ML-r2SCAN+rVV10 predicts that monoclinic cesium lanthanum yttrium telluride (Cs3LaY2Te6) [C2/m, No. 12] has an estimated smallest valence-to-conduction band separation at the same k-point of 2.2 eV.
ML-r2SCAN+rVV10 gives PtClBr3 [Cc] an estimated smallest valence-to-conduction band separation at the same k-point of 1.3 eV.